Approximate values from a learned model for materials that may not exist (not calculations):

Compound, Space group, Functional, ħω_p [eV]
Pt7RhZr2, "Cmmm, No. 65", ML-r2SCAN meta-GGA, 3.77